## single-layer SnO supported on TiSe2
ML-r2SCAN+rVV10 with HSE06 band edges results
remark: this method failed a lab check
n-type SBH: 3.02 eV